LaNi3 on Si(001), with segregated Y was studied in ML-r2SCAN with HSE06 band edges (remark: this method failed a lab check), where its Φ_Bn equals 0.26 eV.